Machine-learning estimates, not calculations

crystal & case & theory & complex binding energy for total charge +2 [eV] \\
\hline
β-Ga2O3 & Sb on Ga's site next to interstitial O & ML-predicted HSE06 & -0.06 \\